Formula, Functional, ρ [g/cm3]
amorphous Si17Te83, an ML model of a learned potential, 5.03
glassy Sc0.48Si0.42La0.1OxNy (N/(N+O) = 0.36), an ML model of a learned potential, 3.78
amorphous As60Al29Mg11 oxide, an ML model of a learned potential, 3.34
glassy Ge18Sb3Se10Te69, an ML model of a learned potential, 5.30
glassy La0.56Si0.37Al0.07O1.685, an ML model of a learned potential, 4.86
glassy Ge30S19Sb5Se46, an ML model of a learned potential, 3.91
glassy Ti0.9Si0.1O2, an ML model of a learned potential, 4.10
amorphous Si79Y11Al10 oxide, an ML model of a learned potential, 2.51
glassy Si0.95Y0.05OxNy (N/(N+O) = 0.35), an ML model of a learned potential, 2.72
glassy Si0.8Al0.15Ti0.05OxNy (N/(N+O) = 0.09), an ML model of a learned potential, 2.36
glassy Si0.61Sr0.34Ta0.05OxNy (N/(N+O) = 0.23), an ML model of a learned potential, 3.62
glassy As34Te66, an ML model of a learned potential, 5.52
amorphous As51Ge12Ga9Te28, an ML model of a learned potential, 5.03
amorphous As54Ga14Ge8S24, an ML model of a learned potential, 4.21
amorphous Ti73As27 oxynitride with 21% N, an ML model of a learned potential, 4.34
glassy Si0.74Ta0.26OxNy (N/(N+O) = 0.37), an ML model of a learned potential, 4.11